ML estimates for real and hypothetical materials

ScCuZnAl [F-43m] by ML-DFT-r2SCAN => absorptive part of the interband relative permittivity at 1.5 eV 25.6
monoclinic In$_{2}$ZnNi$_{2}$ [C2/m, #12] by ML-DFT-r2SCAN => absorptive part of the interband relative permittivity at 1.5 eV 16.8
orthorhombic AlPd$_{2}$Si [Pmmn, #59] by ML-DFT-r2SCAN => absorptive part of the interband relative permittivity at 1.5 eV 16.6
orthorhombic Rh$_{2}$GaAlTi$_{2}$Ba$_{2}$ [Cmmm, #65] by ML-DFT-r2SCAN => absorptive part of the interband relative permittivity at 1.5 eV 21.5
tetragonal Sn$_{4}$Pt$_{3}$IrCa$_{2}$ [P$\bar{4}$m2, #115] by ML-DFT-r2SCAN => absorptive part of the interband relative permittivity at 1.5 eV 24.3
cubic CdSc [Pm$\bar{3}$m, #221] by ML-DFT-r2SCAN => absorptive part of the interband relative permittivity at 1.5 eV 20.7
monoclinic AuAg$_{2}$Te$_{2}$ [C2/m, #12] by ML-r²SCAN+rVV10 => absorptive part of the interband relative permittivity at 1.5 eV 11.0
monoclinic Fr$_{2}$PtRh [Pm, #6] by ML-DFT-r2SCAN => absorptive part of the interband relative permittivity at 1.5 eV 9.4